Within ML-rev-vdW-DF2, Ac3W2S2I11 (P6_3/m, hexagonal) is found to have an enthalpy of formation of -1.04 eV per atom.

Within ML-r2SCAN, SeCa4Ga (F-43m, cubic) is found to have an enthalpy of formation of -0.81 eV per atom.